Machine-learning estimates, not calculations

We ran surrogate HSE06 on C at a site normally held by Ga immediately neighbouring substitutional Li on the Ga site in monoclinic Ga2O3 (remark: shallow levels aren't counted) and found that its transition level above valence band (+1/0) is 1.23 eV. When the F interstitial neighboring the vanadium interstitial in 4H-carborundum is calculated with ML-estimated HSE (remark: shallow levels aren't counted), the transition level above valence band (+2/+1) is 1.02 eV. We ran ML-estimated HSE06 on B on the Sr site beside Ag replacing a Ti atom in tetragonal SrTiO3 (remark: shallow levels aren't counted) and found that its ε(0/-2) above the valence band maximum is 1.32 eV. When a single Y atom replacing Zr paired with a single Nb atom replacing Si at nearest-neighbour distance in zircon, ZrSiO4 is calculated with ML-estimated HSE06 (remark: shallow levels aren't counted), the transition level for -1/-2 relative to the VBM is 5.82 eV. When Be replacing a Ga atom paired with Li in place of one Ga atom in zinc-blende GaAs (space group F-43m) is calculated with estimated HSE06 (remark: shallow levels aren't counted), the -1/-2 level, VBM-referenced is 0.32 eV. We ran ML-HSE06 on the nearest-neighbour configuration of Si at a site normally held by Al and a single Te atom replacing O in α-Al2O3 (remark: shallow levels aren't counted) and found that its transition level above valence band (+3/+2) is 1.29 eV. When the Mn_Y-P_Y pair in bixbyite Y2O3 is calculated with ML-estimated HSE06 (remark: shallow levels aren't counted), the transition level for -3/-4 relative to the VBM is 5.53 eV. We ran ML-HSE06 on a vacancy of Hf next to interstitial N in polar orthorhombic HfO2 (remark: shallow levels aren't counted) and found that its ε(+2/+1) above the valence band maximum is 1.16 eV. When a Cd atom occupying a Zr site next to substitutional Fe on the Zr sublattice in Hf0.5Zr0.5O2 in hafnia's polar orthorhombic form, with Hf and Zr in alternate (001) planes is calculated with ML-predicted HSE06 (remark: shallow levels aren't counted), the thermodynamic charge transition level (+2/+1) from the valence band is 0.37 eV. When the Cl_O-F_i complex in wurtzite ZnO is calculated with ML-predicted HSE06 (remark: shallow levels aren't counted), the +1/0 ionization level above the VBM is 0.07 eV. We ran estimated HSE06 on a complex of a single Hf atom replacing Zr and an extra Fe atom between lattice sites at nearest-neighbour separation in m-ZrO2 (remark: shallow levels aren't counted) and found that its transition level for +2/+1 relative to the VBM is 2.27 eV. When a defect pair of oxygen-site silicon and interstitial vanadium in rhombohedral lanthanum aluminum oxide (space group R-3c, #167) is calculated with estimated HSE (remark: shallow levels aren't counted), the transition level above valence band (+8/+6) is 1.73 eV. When a nearest-neighbor pair of Sc in place of one Al atom and substitutional Ba on the Al sublattice in wurtzite AlN is calculated with ML-estimated HSE06 (remark: shallow levels aren't counted), the +2/+1 level, VBM-referenced is 0.11 eV. When N replacing a P atom next to a F interstitial in zinc-blende InP (space group F-43m) is calculated with surrogate HSE06 (remark: shallow levels aren't counted), the (+1/-1) level measured from the valence band maximum is 0.46 eV. We ran estimated HSE06 on the I_O-Zr_Si pair in alpha-quartz SiO2 (remark: shallow levels aren't counted) and found that its ε(+2/+1) referenced to the valence band edge is 0.99 eV. We ran ML-estimated HSE06 on the P_Ge-N_i pair in germanium (remark: shallow levels aren't counted) and found that its transition level above valence band (+1/0) is 0.05 eV. We ran ML-HSE06 on Sr on W's site next to interstitial Na in tungstenite (WS2) (space group P63/mmc) (remark: shallow levels aren't counted) and found that its ε(0/-1) referenced to the valence band edge is 0.3 eV. We ran ML-predicted HSE06 on Sb at a site normally held by C as a nearest neighbour of the Pd_C substitutional defect in cubic diamond (C) (remark: shallow levels aren't counted) and found that its energy of the 0/-1 transition above the valence band top is 3.13 eV. When the Ta_Be-Li_i complex in wurtzite BeO (space group P63mc) is calculated with ML-HSE06 (remark: shallow levels aren't counted), the position of the -1/-2 level above the VBM is 8.78 eV. We ran estimated HSE06 on Be on In's site next to N on O's site in bixbyite In2O3 (remark: shallow levels aren't counted) and found that its ε(+4/+3) referenced to the valence band edge is 1.17 eV. When a complex of substitutional Na on the Ga sublattice and an extra, interstitial Li atom in wurtzite GaN is calculated with estimated HSE06 (remark: shallow levels aren't counted), the ε(+1/0) above the valence band maximum is 0.21 eV. We ran surrogate HSE06 on one Se atom in place of a host P atom in the first coordination shell of the Mn-on-Ga substitution in zinc-blende GaP (space group F-43m) (remark: shallow levels aren't counted) and found that its E(0/-1) − E_VBM is 1.74 eV. We ran ML-HSE06 on a complex of Sn replacing a Ge atom and a vacancy on the Ge site in rutile GeO2 (space group P42/mnm) (remark: shallow levels aren't counted) and found that its -1/-2 ionization level above the VBM is 1.81 eV. When substitutional Zr on the Si sublattice beside substitutional S on the N sublattice in beta-Si3N4 (space group P63/m) is calculated with ML-HSE06 (remark: shallow levels aren't counted), the E(-1/-2) − E_VBM is 5.25 eV. We ran surrogate HSE06 on substitutional B on the Si sublattice paired with Nb at a Hf site in hafnon, HfSiO4 (remark: shallow levels aren't counted) and found that its location of ε(+2/+1) above the valence band edge is 0.19 eV. When the Mn_Ga substitutional defect adjacent to the F interstitial in zinc-blende GaSb is calculated with ML-HSE06 (remark: shallow levels aren't counted), the thermodynamic charge transition level (-1/-2) from the valence band is 0.48 eV. We ran surrogate HSE06 on a silicon atom occupying a scandium site next to tungsten substituting for scandium in bixbyite Sc2O3 (remark: shallow levels aren't counted) and found that its thermodynamic 0/-1 level above the valence band is 4.84 eV. When interstitial Be next to interstitial F in zinc-blende AlAs is calculated with ML-HSE06 (remark: shallow levels aren't counted), the transition level above valence band (+1/-1) is 1.62 eV. When C at a site normally held by O paired with the B_La substitutional defect at nearest-neighbour distance in A-La2O3 is calculated with surrogate HSE06 (remark: shallow levels aren't counted), the -1/-2 level relative to the VBM is 3.57 eV. We ran ML-estimated HSE06 on the Be_Mo-Ga_S complex in 2H-MoS2 (remark: shallow levels aren't counted) and found that its thermodynamic charge transition level (+1/0) from the valence band is 0.44 eV. We ran ML-predicted HSE06 on P on the Cu site paired with interstitial F in cuprite Cu2O (remark: shallow levels aren't counted) and found that its 0/-1 level relative to the VBM is 1.66 eV. When C occupying one O site in the first coordination shell of a single Zn atom replacing Sn in rutile SnO2 (space group P42/mnm) is calculated with ML-HSE06 (remark: shallow levels aren't counted), the location of ε(+4/+2) above the valence band edge is 1.4 eV.